Estimates, from a fitted model

Columns: ML-estimated energy gap [eV]; ML-estimated formation enthalpy [eV/atom]; ML-estimated Debye temperature [kelvins]; ML-estimated highest phonon frequency [cm^-1]; ML-estimated thermal conductivity [W/(m K)]
yttrium(III) telluride = 1.1 -1.6 210 178 1.7
NH4CsCl2 = 6.1 -1.0 180 2449 0.9
SrCdSnSe4 = 2.1 -1.0 190 246 0.72
Ba0.9ZrSr0.1S3 = 1.8 -2.1 290 418 1.3
RbCrTe3O8 = 2.7 -1.5 260 807 1.2
YBi2ClO3.8S0.2 = 2.3 -2.2 290 566 1.5
HfLi2PbSe4 = 1.4 -1.2 210 288 0.8
RbSn0.91Ge0.09Br3 = 1.9 -1.3 130 148 0.41
Ba0.95Sr0.05La2CoS5 = 1.5 -2.0 270 372 1.0
Cs2Pt3Se4 = 1.7 -0.75 110 245 1.3
Ag2Hg0.85Se0.15I4 = 2.0 -0.32 88 164 0.33
Eu2MnSi2Se6O = 2.2 -1.5 210 612 1.1
Zn1.2Sn0.8N2 = 1.5 -0.15 460 680 23
P-3m1 Cs3Tl2Br9 = 2.1 -1.3 110 196 0.34
Ba0.8Sr0.2Te2 = 1.2 -1.3 170 170 0.9
Sm0.4Tb0.6Cu3S3 = 1.5 -1.0 290 336 0.9
Sc0.16Fe1.84O3 = 2.1 -1.9 580 686 7.2
NaYTe2 = 2.3 -1.5 210 171 2.0
Rb3Er3P3.2As0.8S16 = 2.8 -1.2 220 584 0.9
Gd0.8Dy0.2In3S6 = 1.3 -1.1 270 340 1.0
CdAg2Se4Sn = 1.1 -0.38 170 233 0.8
FeBi2O4 = 1.6 -1.4 240 629 1.9
Ni3(TaO4)2 = 3.3 -2.2 480 831 4.2
K2In2Nb2Se9 = 1.6 -0.9 160 309 0.8
NdB(SbO4)2 = 3.5 -2.4 410 1090 4.1
P-3m1 HfS1.75Te0.25 = 1.1 -1.7 220 333 3.7
Li2ZnSiB4S10 = 3.7 -0.8 350 867 2.5
AlBiCl4O = 3.7 -1.7 180 760 0.66
S0.3Cl0.7 = 3.0 -0.26 150 506 1.5
RbNa8Gd2InTe9 = 2.0 -1.2 160 209 0.70
Cu2GeSe2.65S0.35 = 1.0 -0.30 250 340 1.1
C0.9Pd0.1O = 3.4 -0.66 240 2159 4.5